ML-r2SCAN, with HSE06's ε∞ gives MnK3O3Se (space group Cc) a static dielectric constant κ of 7.3. ML-HSE06 predicts that the (103) surface of LiAlMo2N4 (space group Pnnm) (from the bulk band edges) has an ionization potential of 4.12 eV. ML-r2SCAN+rVV10 with HSE06 band edges gives monolayer PdS2 on Co(0001) (remark: this method failed a lab check) a φ_Bn of 0.76 eV. ML-r2SCAN gives W5Nb2V (space group I4/mmm) a bulk elastic modulus of 267 GPa. ML-r2SCAN with HSE06 band edges predicts that IrGe on ZnO(0001) (remark: this method failed a lab check) has a φ_Bn of 0.10 eV. ML-r2SCAN+U gives PaMnCoO5 (space group C2/c) an electron effective mass of 11.3 mₑ. ML-r2SCAN gives Sb0.74S0.18Te0.08 glass (remark: a learned potential made the glass) a static dielectric constant ε_0 of 41.7. ML-HSE06 gives Np3YRb2O12 (space group R-3m) an estimated band gap of 2.62 eV.